Estimated by a model fitted to DFT

## hexagonal La2O3, Ag on the La sublattice and the Mn_La substitutional defect side by side
ML-HSE06 results
binding energy (attraction positive) for Ag_La(-2) + Mn_La(+1) → Ag_La–Mn_La(-1): 0.52 eV

## zinc-blende GaAs, Zn on Ga's site next to interstitial Co
ML-estimated HSE06 results
binding energy in the neutral charge state: 1.8 eV

## o-HfO2 (Pca21), Zr at a Hf site next to a Be_i interstitial
estimated HSE06 results
binding energy when E_F lies at the conduction band's bottom: -0.13 eV

## 4H-SiC (P63mc), Si_C substitutional defect next to Lu on the C sublattice
estimated HSE06 results
remark: shallow levels aren't counted
0/-1 ionization level above the VBM: 2.38 eV

## wurtzite GaN, P on the Ga sublattice with the F interstitial as its nearest neighbour
ML-estimated HSE06 results
remark: shallow levels aren't counted
energy of the +1/-1 transition below the conduction band bottom: 0.03 eV

## AlAs, Ru_int carrying total charge +4, zinc-blende
ML-predicted r2SCAN results
migration enthalpy: 2.09 eV

## bulk 2H-WSe2, 0 state of Sn in interstitial configuration
ML-estimated r2SCAN results
rate-limiting migration barrier: 1.33 eV

## wurtzite ZnO, interstitial F next to interstitial Li
ML-predicted HSE06 results
reaction energy gain for F_i(0) + Li_i(+1) → F_i–Li_i(+1): 0.39 eV

## monoclinic ZrO2, N on O's site next to a vacancy of Zr
ML-predicted HSE06 results
remark: shallow levels aren't counted
+1/0 charge-state transition energy above the VBM: 2.49 eV

## alpha-quartz GeO2, Hf atom occupying a Ge site paired with interstitial Cl
estimated HSE06 results
neutral binding energy: 0.64 eV

## silicon, As_Si-Fe_i pair
surrogate HSE06 results
remark: shallow levels aren't counted
+1/0 thermodynamic level (from VBM): 1.05 eV

## bixbyite In2O3, C_O-Nb_In pair
surrogate HSE06 results
charge-conserving binding energy for C_O(+4) + Nb_In(+2) → C_O–Nb_In(+6): -2.56 eV

## InGaZnO4 (P2/m), first-neighbour pair formed by a single F interstitial and substitutional Be on the In site, an ordered alloy
estimated HSE06 results
remark: shallow levels aren't counted
transition level for +1/0 relative to the VBM: 0.58 eV

## β-Si3N4, complex of a Ge atom occupying a Si site and P in place of one Si atom
ML-predicted HSE06 results
charge-conserving binding energy for Ge_Si(-2) + P_Si(-3) → Ge_Si–P_Si(-5): -1.52 eV

## InGaAs2 (P-4m2), interstitial Li diffusion, ordered zinc-blende, charge +1
ML-estimated HSE06 results
migration energy: 0.44 eV

## Y3Al5O12, +2 state of Se_O–V_O pair, garnet
estimated r2SCAN results
energy barrier for diffusion (excluding formation): 2.08 eV

## α-quartz SiO2 (P3221), extra Na atom between lattice sites in the first coordination shell of Na at a site normally held by Si
surrogate HSE06 results
complex binding energy with E_F at the valence band's top: -0.04 eV

## cubic Y2O3 (Ia-3), substitutional Be on the Y sublattice paired with Mg in place of one Y atom
ML-estimated HSE06 results
energy lowering upon pairing, Be_Y(0) + Mg_Y(-1) → Be_Y–Mg_Y(-1): 0.34 eV

## α-Al2O3, Hf on Al's site next to interstitial Mn
ML-predicted HSE06 results
binding energy of the pair in charge state 0: 1.4 eV

## rutile SnO2, single Si atom replacing Sn as a nearest neighbour of a vacancy on the Sn sublattice
ML-HSE06 results
binding energy (positive if they attract) (between neutral defects): 1.09 eV

## ZrSiO4 (I41/amd), C_i-Co_i complex
ML-predicted HSE06 results
remark: shallow levels aren't counted
0/-1 level below the conduction band minimum: 2.14 eV

## zinc-blende InP, substitutional Cu on the In sublattice paired with a V_In vacancy
ML-HSE06 results
remark: shallow levels aren't counted
transition level above valence band (-2/-3): 1.19 eV

## rutile TiO2, magnesium replacing a titanium atom paired with a selenium atom occupying an oxygen site
estimated HSE06 results
remark: shallow levels aren't counted
ε(+4/+2) above the valence band maximum: 0.6 eV

## Hf0.5Zr0.5O2 in hafnia's polar orthorhombic form, with Hf and Zr in alternate (001) planes, Si occupying one Hf site with a single P atom replacing O as its nearest neighbour
estimated HSE06 results
fixed-charge binding energy for P_O(+5) + Si_Hf(0) → P_O–Si_Hf(+5): 3.01 eV

## rhombohedral LaAlO3, diffusing Sn interstitials in the +4 charge state
ML-estimated r2SCAN results
migration energy: 2.2 eV

## diamond (C), complex formed by a substitutional Ga atom and an interstitial vanadium atom
surrogate hybrid DFT (HSE06) results
Eb for (Ga_{C}–vanadiumᵢ)²⁺ from Ga_{C}⁰ + vanadiumᵢ²⁺ (energy released on pairing): 2.26 eV

## SiGe, ordered as zinc blende (the real alloy is random), C_Si substitution next to interstitial Fe
ML-predicted HSE06 results
remark: shallow levels aren't counted
+1/0 level relative to the VBM: 0.59 eV

## TaN, Pd_N–V_N pair, WC-type
ML-estimated r2SCAN results
migration energy: 4.77 eV

## w-AlN, complex of boron in place of one aluminum atom and a selenium atom occupying a nitrogen site
ML-predicted HSE06 results
binding energy (positive if they attract) (Fermi level at the conduction band's bottom): 1.75 eV

## fluorite CeO2, complex of Be on the Ce site and substitutional Cl on the O sublattice
ML-estimated HSE06 results
stabilization energy of the pair in Be_Ce(-2) + Cl_O(+1) → Be_Ce–Cl_O(-1): 1.74 eV

## alpha-Ge, one Zn atom in place of a host Ge atom in the first coordination shell of Al occupying one Ge site
ML-predicted HSE06 results
neutral-state association energy: -0.13 eV

## litharge-type SnO, diffusing W interstitials carrying total charge +2
ML-estimated r2SCAN results
diffusion barrier: 1.25 eV